| Compound | Symmetry | System | Theory | Result |
|---|---|---|---|---|
| Ag3GeHgIrS6 | C2 | diffusion of interstitial silver, ion charge: 1, path: the easiest | ML-r2SCAN on a learned potential's paths | migration energy 0.2 eV |
| Ca5Sr2 | C2/c | - | ML-r2SCAN meta-GGA | incompressibility 15 GPa |